Machine-learning estimates, not calculations

4H-SiC (P6_3mc), Cu–K defect pair (Cu_Si–K_i); surrogate hybrid DFT (HSE06) (remark: shallow levels aren't counted); transition level above valence band (+1/0) 0.07 eV
ferroelectric orthorhombic HfO2, N–Sc defect pair (NO–ScHf); ML-hybrid DFT (HSE06) (remark: shallow levels aren't counted); transition level above valence band (+4/+3) 1.22 eV
monoclinic ZrHfO4 (Pc), vacancy–Co defect pair (V_Hf–Co_i), alloy with ordered site occupancy; ML-hybrid DFT (HSE06) (remark: shallow levels aren't counted); transition level above valence band (-2/-3) 3.92 eV
wurtzite AlN, pair made of an interstitial Be atom and an interstitial vanadium atom; ML-hybrid DFT (HSE06) (remark: shallow levels aren't counted); transition level above valence band (+3/+2) 2.78 eV